Machine-learning estimates, not calculations

[ML-predicted r2SCAN+rVV10] PrMg₂ (100) on NbP (001): work of separation = 2.95 J m-2
[ML-predicted r2SCAN+rVV10] Ni (001)–WO₂ (111) interface (remark: this method has passed no lab check, and failed one on pairs that react): work of separation = 2.42 J m-2
[ML-predicted r2SCAN+rVV10] ScSe (100) on Zr₂Ni (110): work of separation = 1.88 J m-2
[ML-predicted r2SCAN+rVV10] Zr₃Al₃C₅ (0001) on InAs (111)A (remark: this method failed a lab check: work of separation): work of separation = 1.59 J m-2
[ML-predicted r2SCAN+rVV10] AgMg (110)–KMgF₃ (110) interface (remark: this method failed a lab check: a work of adhesion's change between two substrates): work of separation = 0.68 J m-2
[ML-predicted r2SCAN+rVV10] IrGe (011) on Sc₃InN (100): work of separation = 3.08 J m-2
[ML-predicted r2SCAN+rVV10] Mo₂B (101) on CoPt (100): work of separation = 5.82 J m-2
[ML-predicted r2SCAN+rVV10] Zr₅Te₆ (11-20) on InP (110) (remark: this method failed a lab check: work of separation): work of separation = 1.06 J m-2
[ML-predicted r2SCAN+rVV10] P63mc Ru7B3(0001) on R-3m RbSmS2(0001) (remark: this method failed a lab check: work of separation): work of separation = 0.57 J m-2
[ML-predicted r2SCAN+rVV10] Fm-3m K2SiF6(110) on R-3m RbTmO2(10-11): work of separation = 0.34 J m-2
[ML-predicted r2SCAN+rVV10] Ni₃C (11-23) on Zn (0001): work of separation = 2.8 J m-2
[ML-predicted r2SCAN+rVV10] WTe₂ (001) on Cr₃C (001): work of separation = 1.9 J m-2
[ML-predicted r2SCAN+rVV10] InP (111)B on RbLaS₂ (0001): work of separation = 0.49 J m-2
[ML-predicted r2SCAN+rVV10] Fe (110)–SnO2-terminated BaSnO₃ (001) interface (remark: this method failed a lab check: a work of adhesion's change between two substrates): work of separation = 2.36 J m-2
[ML-predicted r2SCAN+rVV10] RbNdO₂ (10-14) on Ca₂Si (001): work of separation = 0.69 J m-2
[ML-predicted r2SCAN+rVV10] Pt₂Ge (10-10) on SrAg₅ (0001): work of separation = 2.58 J m-2
[ML-predicted r2SCAN+rVV10] CoPt (001) on Zr₂Ni (211): work of separation = 5.19 J m-2
[ML-predicted r2SCAN+rVV10] MgO (100) on Ag₃PS₄ (100): work of separation = 0.52 J m-2
[ML-predicted r2SCAN+rVV10] Pnma PtGe(011) on Im-3m Mo(110): work of separation = 3.46 J m-2
[ML-predicted r2SCAN+rVV10] Pm-3m NbIr3(111) on P6/mmm AlB2(0001): work of separation = 4.91 J m-2
[ML-predicted r2SCAN+rVV10] Fm-3m Th(110) on P2/c ScNbO4(110) (remark: this method failed a lab check: work of separation): work of separation = 2.55 J m-2
[ML-predicted r2SCAN+rVV10] La₂Pd₂O₅ (100) on Ag₂SiS₃ (10-1): work of separation = 0.91 J m-2
[ML-predicted r2SCAN+rVV10] CuAu (001) on ZrH₂ (101): work of separation = 2.73 J m-2
[ML-predicted r2SCAN+rVV10] MoB (001) on RuAl (100): work of separation = 6.66 J m-2
[ML-predicted r2SCAN+rVV10] I41/a SrMoO4(001) on P2/c NiWO4(120): work of separation = 0.82 J m-2
[ML-predicted r2SCAN+rVV10] R3m InSe(0001) on P-3m1 MgBr2(0001): work of separation = 0.23 J m-2
[ML-predicted r2SCAN+rVV10] ThN (111) on Ta (110): work of separation = 3.38 J m-2
[ML-predicted r2SCAN+rVV10] NbAs₂ (001) on V₂O₅ (001) (remark: this method failed a lab check: work of separation): work of separation = 2.14 J m-2
[ML-predicted r2SCAN+rVV10] Ag (100) on RbTmS₂ (0001) (remark: this method failed a lab check: work of separation): work of separation = 0.3 J m-2
[ML-predicted r2SCAN+rVV10] Cu₂ZnSnS₄ (100) on Cs₂S₃ (010): work of separation = 0.28 J m-2
[ML-predicted r2SCAN+rVV10] P-3m1 HfTe2(0001) on R-3m Ge4As2Te7(0001) (remark: this method failed a lab check: work of separation): work of separation = 0.32 J m-2
[ML-predicted r2SCAN+rVV10] tetragonal YSi₂ (001) on ZnSe₂ (100) (remark: this method failed a lab check: work of separation): work of separation = 1.76 J m-2